Machine-learning estimates, not calculations

Within ML-HSE06, the nearest-neighbour configuration of substitutional N on the O site and F at an interstitial site in wurtzite ZnO (remark: shallow levels aren't counted) is found to have a ε(-1/-2) above the valence band maximum of 2.26 eV.
Within surrogate HSE06, N occupying one O site adjacent to Lu at a site normally held by Sn in rutile SnO2 [P42/mnm] (remark: shallow levels aren't counted) is found to have a transition level above valence band (+2/+1) of 1.26 eV.
A complex of Ta substituting for Hf and the Nb-on-Hf substitution at nearest-neighbour separation in monoclinic HfO2 [P21/c] was studied in surrogate HSE06, where its binding energy (positive if they attract) (Fermi level at the conduction band's bottom) equals -0.07 eV.
Within estimated HSE06, a nearest-neighbor pair of a Ti atom occupying a Zr site and Be substituting for Zr in monoclinic ZrO2 (remark: shallow levels aren't counted) is found to have a E(+1/0) − E_VBM of 0.71 eV.
A complex of Sn at a Si site and Sr in place of one Si atom in beta-Si3N4 [P63/m] was studied in ML-estimated HSE06, where its energy released by the reaction Sn_Si(0) + Sr_Si(+1) → Sn_Si–Sr_Si(+1) equals 0.26 eV.
Re_Al + V_Al complex with charge -3 in Al2O3 (θ-phase) was studied in ML-r2SCAN, where its migration barrier equals 2.84 eV.
Within ML-predicted r2SCAN, Ti on the Mg site paired with a Mg vacancy with charge -2 in MgO (rock-salt) is found to have a hopping barrier for long-range diffusion of 2.46 eV.
The nearest-neighbour pair of substitutional Bi on the Si site and one P atom in place of a host C atom in 4H-SiC [P63mc] was studied in ML-predicted HSE06, where its binding energy of the +2 complex equals -0.66 eV.
Within ML-predicted HSE06, Mo on Si's site next to interstitial Ni in HfSiO4 [I41/amd] is found to have a binding energy (positive if they attract) (Fermi level at the valence band's top) of -2.13 eV.
Interstitial Ag diffusion in C [Fd-3m] (diamond-cubic, charge +1) was studied in ML-predicted HSE06, where its activation energy for migration equals 3.97 eV.
The 1NN complex of a single Ag atom replacing Cd with Sn occupying one Cd site in zinc-blende CdTe was studied in ML-predicted HSE06, where its binding energy (positive if they attract) (Fermi level at the conduction band's bottom) equals 0.11 eV.
S substituting for N in the first coordination shell of Ba on the Ga sublattice in wurtzite GaN was studied in ML-HSE06, where its pair binding energy for a Fermi level at the valence band's top equals -0.06 eV.
Within ML-HSE06, the Lu_Si-N_O pair in α-quartz SiO2 is found to have a charge-conserving binding energy for Lu_Si(0) + N_O(+1) → Lu_Si–N_O(+1) of 2.18 eV.
A nearest-neighbor pair of a Li atom at an interstitial site and C at an O site in A-type La2O3 was studied in estimated HSE06, where its association energy for C_O(+4) + Li_i(+1) → C_O–Li_i(+5) equals -0.22 eV.
Within estimated HSE06, the 1NN complex of the Si_Zn substitutional defect with interstitial O in InGaZnO4 [P2/m] (an ordered alloy) (remark: shallow levels aren't counted) is found to have an energy of the +2/0 transition above the valence band top of 1.82 eV.
The Sn_Zn-Fe_i pair in zinc-blende ZnSe was studied in estimated HSE06, where its binding energy of the complex formed via Sn_Zn(0) + Fe_i(0) → Sn_Zn–Fe_i(0) equals 0.38 eV.
Within ML-estimated HSE06, Ca on Al's site next to interstitial K in wurtzite AlN (remark: shallow levels aren't counted) is found to have a (+1/0) level measured from the valence band maximum of 0.68 eV.
Within estimated r2SCAN, diffusing Ag interstitials in the +2 charge state in Sc2O3 [Ia-3] (bixbyite) is found to have a migration barrier of 1.51 eV.
The Be-on-Si substitution and a vacant O site side by side in Si2N2O [Cmc21] was studied in estimated HSE06 (remark: shallow levels aren't counted), where its ε(0/-1) − E_V equals 2.65 eV.
Within estimated HSE06, the 1NN complex of the F-on-O substitution with substitutional W on the Ti site in tetragonal SrTiO3 [I4/mcm] is found to have a binding energy at E_F = the conduction band's bottom of -0.11 eV.
Te_int, q = 0 in BAs (zinc-blende) was studied in surrogate r2SCAN, where its migration barrier equals 1.69 eV.
The Fe_i-N_i complex in bulk hexagonal BN was studied in ML-estimated HSE06, where its neutral binding energy equals 4.59 eV.
The Si vacancy directly beside interstitial Fe in zinc-blende SiGe (an ordered alloy) was studied in ML-HSE06, where its binding energy (positive if they attract) (v_Si(-2) + Fe_i(0) → v_Si–Fe_i(-2)) equals 1.43 eV.
Vacancy-mediated bromine diffusion in TiO2 [P42/mnm] (rutile, on O's site, paired with a vacancy of O, charge +3) was studied in ML-estimated r2SCAN, where its rate-limiting migration barrier equals 1.84 eV.